Machine-learning estimates, not calculations

Compound & Functional & W$_{sep}$ [J/m^2] \\
\hline
ZrNi$_{3}$(10-10) on Ti(0001) & estimated r²SCAN+rVV10 & 5.11 \\
K$_{2}$SiF$_{6}$(110) on La$_{2}$Zr$_{2}$O$_{7}$(110) & estimated r²SCAN+rVV10 & 0.45 \\